Neural-network predictions for known or invented materials (not simulated directly).

Formula; Symmetry; Functional; Estimated band gap E_g [eV]
Na2O7Si2Sn; P-1, #2; ML-DFT (r2SCAN); 4.3